Estimates from a network trained on simulations for real and hypothetical materials (not calculations)

crystal  space group  functional  result
La2AgAlSe5  Cmc21, no. 36  ML-DFT (r2SCAN)  hole Frohlich coupling 1.72
Sc4Zn4TeSe9  Pmm2, no. 25  ML-r2SCAN+rVV10  predicted least direct gap 0.89 eV